Rough figures, taken from calculations and perturbed at random

At the approximate HSE06 hybrid DFT level, substitutional Zn in diamond cubic Si (remark: at or just beyond a band edge in HSE06) shows a (0/+) donor level above the valence band of 0.17 eV.
According to approximate HSE06 hybrid DFT, a pair made of In incorporated on the Ga sublattice and Mg incorporated on the Ga sublattice in wurtzite GaN in P6_3mc (remark: a level of In_Ga–Mg_Ga(0) may be missing) has a complex binding energy for neutral pair from neutral constituents (positive means attraction) of -0.43 eV.
According to approximate r2SCAN meta-GGA, V_{O}-mediated F_{O} diffusion in Y2O3 (yttrium oxide) in Ia-3 (bixbyite, +3 charge state) (remark: The guest and the vacancy have formal charges of one sign, so they may repel, and be kept together only by the definition) has a migration barrier for 3D percolation of 1.03 eV.
According to approximate r2SCAN meta-GGA, V_{O}-mediated Cl_{O} diffusion in Ga2O3 (gallium oxide) in C2/m (β-phase, +1 charge state) has an E_mig along [0 1 0] of 4.16 eV.
According to approximate HSE06 hybrid DFT, a pair made of Si incorporated on the Hf sublattice and a Hf monovacancy in HfZrO4 (hafnium zirconium oxide) in Pc (ordered alloy phase) (remark: Si_Hf–v_Hf(-4) may not be converged; some electrons of Si_Hf(-2) may be the host's own; v_Hf can rearrange into a lower defect) has a complex binding energy for Fermi level at the conduction band minimum (positive means attraction) of 0.23 eV.
According to approximate HSE06 hybrid DFT, a pair made of F incorporated on the O sublattice and Hf incorporated on the Al sublattice in alpha-Al2O3 (remark: some electrons of F_O–Hf_Al(-3) may be the host's own; some electrons of F_O–Hf_Al(-4) may be the host's own) has a (4-/3-) transition level above the valence band of 7.34 eV.
At the approximate HSE06 hybrid DFT level, a pair made of C incorporated on the O sublattice and S incorporated on the O sublattice in m-HfO2 (remark: C_O–S_O(+4) may not be converged; a level of C_O–S_O may be missing) shows a (2+/4+) transition level above the valence band of 2.5 eV.
According to approximate r2SCAN meta-GGA, Si migration by the vacancy mechanism in La2O3 in P-3m1 (hexagonal, on La's site, paired with a vacancy of La, charge -2) (remark: The lowest form's or the saddle's largest moves, in the smaller cell and then in HSE06, add up to over 0.8 Å, so HSE06's value is less sure) has an energy barrier for migration within the (0 0 1) plane of 2.12 eV.
According to approximate HSE06 hybrid DFT, vanadium incorporated on the Si sublattice in 3C-SiC in F-43m has an acceptor ionization energy (-/0) of 2.44 eV.
According to approximate HSE06 hybrid DFT, N on O's site next to a vacancy of Sn in α-SnO in P4/nmm has a complex binding energy for N_{O}′ + V_{Sn}′′ -> (N_{O}-V_{Sn})′′′ (positive means attraction) of -1.32 eV.
According to approximate HSE06 hybrid DFT, N on O's site next to N on O's site in anatase TiO2 in I41/amd (remark: a level of N_O–N_O may be missing) has a complex binding energy for N_{O}′ + N_{O}′ -> (N_{O}-N_{O})′′ (positive means attraction) of 0.47 eV.
According to approximate HSE06 hybrid DFT, a pair made of Al incorporated on the Si sublattice and C incorporated on the O sublattice in low quartz (SiO2) (remark: Al_Si–C_O(0) has rearranged away from the named sites) has a complex binding energy for Al_{Si}′ + C_{O}^• -> (Al_{Si}-C_{O})^× (positive means attraction) of 1.79 eV.
According to approximate HSE06 hybrid DFT, Ge on Zr's site next to interstitial O in monoclinic ZrO2 in P21/c has a (+/2+) double donor level above the valence band of 0.76 eV.
At the approximate r2SCAN meta-GGA level, Co diffusing interstitially in MoS2 (molybdenum sulfide) in P6_3/mmc (bulk 2H, neutral, unpaired electrons: 1) shows an energy barrier for migration within the (0 0 1) plane of 0.6 eV.
At the approximate HSE06 hybrid DFT level, a pair made of Al incorporated on the Si sublattice and a Si-on-Hf antisite in zircon-type HfSiO4 (remark: Al_Si–Si_Hf can rearrange into a lower defect; the host may rearrange around Al_Si–Si_Hf(+2); the host may rearrange around Si_Hf(+2)) shows a complex binding energy for Fermi level at the valence band maximum (positive means attraction) of 0.86 eV.
According to approximate HSE06 hybrid DFT, a pair made of C incorporated on the N sublattice and Zn incorporated on the Al sublattice in w-AlN (remark: C_N–Zn_Al(+4) can rearrange into a lower defect; C_N–Zn_Al(+4) may not be converged; C_N–Zn_Al(+3) has rearranged away from the named sites) has a (3+/4+) transition level above the valence band of 0.86 eV.